Estimates for ideal, clean interfaces

Calculations on hexagonal WS2 (0001) on a tetragonal PbTiO3 (100) substrate with ML-estimated r2SCAN+rVV10 yield a work of separation of 0.46 J/m².

Calculations on cubic MgPd (111) on a tetragonal TiAl (101) substrate with ML-estimated r2SCAN+rVV10 yield a work of separation of 3.17 J/m².

With ML-estimated r2SCAN+rVV10, we obtain for I4/m Zr5Te4(110) on Fm-3m ScAs(100) a work of separation of 1.03 J/m².

With ML-estimated r2SCAN+rVV10, we obtain for tetragonal Y2BiO2 (001) on a cubic ZrIr3 (110) substrate a work of separation of 3.5 J/m².

Calculations on P63/mmc Ti3Al(0001) on Pm-3m BaZrO3(100) with ML-estimated r2SCAN+rVV10 (remark: this method failed a lab check: work of separation) yield a work of separation of 1.95 J/m².

With ML-estimated r2SCAN+rVV10, we obtain for hexagonal Ti2GaC (0001) on a tetragonal TaAs (101) substrate a work of separation of 3.98 J/m².

Calculations on monoclinic CoGe (001) on a trigonal PtSe2 (0001) substrate with ML-estimated r2SCAN+rVV10 yield a work of separation of 1.44 J/m².

Calculations on the V-terminated SrVO3 (001) (cubic perovskite type)/Cu (111) interface with ML-estimated r2SCAN+rVV10 (remark: this method has passed no lab check, and failed one on pairs that react) yield a work of separation of 1.31 J/m².

Calculations on rhombohedral Ni3Se2 (01-12) on a tetragonal CuInSe2 (110) substrate with ML-estimated r2SCAN+rVV10 (remark: this method failed a lab check: work of separation) yield a work of separation of 1.02 J/m².

With ML-estimated r2SCAN+rVV10, we obtain for hexagonal Ti2AlN (0001) on a cubic Cu (110) substrate a work of separation of 4.3 J/m².

With ML-estimated r2SCAN+rVV10, we obtain for orthorhombic CdP2 (100) on a cubic ZnS (110) substrate a work of separation of 0.87 J/m².

With ML-estimated r2SCAN+rVV10, we obtain for Pmn21 AgCu2PS4(010) on Pna21 ZnCl2(100) a work of separation of 0.61 J/m².

With ML-estimated r2SCAN+rVV10, we obtain for P6/mmm NbB2(10-11) on P63/mmc Ti3Al(10-10) a work of separation of 4.12 J/m².

Calculations on cubic YMg (110) on a rhombohedral Ti5Al2C3 (0001) substrate with ML-estimated r2SCAN+rVV10 yield a work of separation of 2.78 J/m².

With ML-estimated r2SCAN+rVV10, we obtain for Fm-3m AgCl(100) on Fm-3m PbTe(110) a work of separation of 0.55 J/m².

Calculations on cubic TbMg (111) on a cubic BAs (110) substrate with ML-estimated r2SCAN+rVV10 (remark: this method failed a lab check: work of separation) yield a work of separation of 2.45 J/m².